| formula | space group | system | theory | remark | result |
|---|---|---|---|---|---|
| monoclinic AsSF | P21/m | - | ML-r2SCAN | - | density-of-states mass of conduction electrons 1.4 m0 |
| chalcopyrite GaAgTe2 | - | Sr on the Ag site | ML-HSE06 | further charges may be stable | E_CBM - E(0/+) 0.0 eV |
| NiP3 on BP(110) | - | - | ML-r2SCAN with HSE06 band edges | this method failed a lab check | Schottky barrier to the valence band 0.8 eV |
| orthorhombic ReSrO4Cl | Pmn21 | - | ML-HSE06 | - | predicted smallest direct gap including spin–orbit coupling (SOC) 4.8 eV |
| tetragonal Ti2Ni2Cu2AsAl | P-4m2 | - | ML-r2SCAN | - | smallest principal plasma frequency 3.0 eV |
| tetragonal Ti2Sc9TeSe2 | P42/mnm | - | ML-r2SCAN | - | density of states at the Fermi level 0.7 per eV per atom |
| tetragonal ZnNi4Sc5 | P4/mmm | - | ML-r2SCAN | - | T_lum (film thickness 10 nm) 47 % |
| monoclinic CaIn4Se7 | Pc | - | ML-r2SCAN+rVV10 | - | rate of change of the band gap with pressure 11 meV/GPa |